amorphous Si46N46O8 at 2.552 g/cm³ by ML-DFT (r2SCAN) (remark: a learned potential made the glass) → static dielectric constant ε0 7.9
RbPaO3 (space group C2/m, No. 12), F substituting for O by ML-r²SCAN with HSE06 band edges (remark: further charges may be stable) → charge-state transition level (+/0) referenced to the VBM 3.76 eV
TiN(001) bonded to Sn-terminated orthorhombic perovskite-type CaSnO3(010) by ML-r²SCAN+rVV10 with HSE06 band edges → electron injection barrier 0.48 eV
MgMoN2 (space group P63/mmc, No. 194), Ni substituting for Mo by ML-hybrid DFT (HSE06) (remark: further charges may be stable) → charge-state transition level (0/-) referenced to the VBM 0.11 eV
Ti4TlGaMo2 (space group C2/m) by ML-DFT (r2SCAN) → plasma frequency 2.82 eV
Ca2Fe2O5 (dicalcium ferrite) (space group Ima2, No. 46), native O interstitial, in the growth that favours it most by ML-r²SCAN with HSE06 band edges (remark: further charges may be stable) → E_form (EF at midgap) 0.59 eV
film of TaSi2(10-10) (P6422) on V2O5(001) (P21/m) by ML-r²SCAN+rVV10 with HSE06 band edges (remark: this method failed a lab check) → electron injection barrier 0.26 eV
Cu(110)/1L-PtS2 junction by ML-r²SCAN+rVV10 → energy per unit area to separate the interface into unrelaxed slabs 1.43 J m-2
Ni2Pd3S4O4 (space group R3) by ML-r²SCAN+U → formation energy per atom -0.64 eV per atom
amorphous TeSiZrOx (Te:Si:Zr = 67:18:15) by ML-r²SCAN with HSE06's shift (remark: a learned potential made the glass; this method failed a lab check) → predicted optical band gap (Tauc) 3.74 eV
NaNbO3/Ba0.5Ca0.5HfO3 on YScO3(001) by an ML model of a dielectric-dependent hybrid with spin–orbit coupling (remark: this method failed a lab check) → conduction band offset ΔEc (positive if lower in NaNbO3) 2.34 eV
TaN(100)/1L-SnSe2 junction by ML-r²SCAN+rVV10 with HSE06 band edges (remark: this method failed a lab check) → electron injection barrier 0.06 eV